| compound | symmetry | functional | result |
|---|---|---|---|
| GdMgSn2S5 | Pmmm | ML-DFT-r2SCAN | √⟨v_F²⟩ 4.65 ×10⁵ m/s |
| NaLa3Ga8 | P3m1 | ML-DFT-r2SCAN | magnetization M 0.000 μ_B/atom |
| C5H4PrBiO3P | P2_1/c | ML-r2SCAN+rVV10 | average phonon frequency ⟨ω⟩ 808 cm^-1 |
| Zn5Si28P4 | P2/m | ML-HSE06 with spin–orbit coupling | electron DOS mass m_de 0.65 m₀ |
| Ca2LuTaO6 | P-1 | ML-DFT-r2SCAN | F_vib(600 K) -64 meV per atom |
| Ti2Nb4Fe3P2O24 | R-3m | ML-r2SCAN+U | energy of the lowest non-ferromagnetic order relative to the ferromagnetic state -20 meV per magnetic atom |
| MgZnSnF6 | P312 | ML-r2SCAN with spin–orbit coupling | E_g (r2SCAN+SOC) 4.11 eV |
| Mn2CdO2Cl2 | P-4m2 | ML-r2SCAN+rVV10 | F_vib(298 K) -5 meV per atom |
| Pu2HCl3 | C2/m | ML-DFT-r2SCAN | T_CW 101 K |
| Nb3Ir2Se2S2 | P2 | ML-DFT-r2SCAN | energy of the lowest non-ferromagnetic order relative to the ferromagnetic state -1 meV per magnetic atom |
| Rb3TlMn2O6 | C2/m | ML-DFT-r2SCAN | estimated spin-orbit-corrected direct band-gap energy 1.36 eV |
| SrLa5 | Amm2 | ML-DFT-r2SCAN | (ρλ)_max (worst transport axis) 40.6 ×10⁻¹⁶ Ω m² |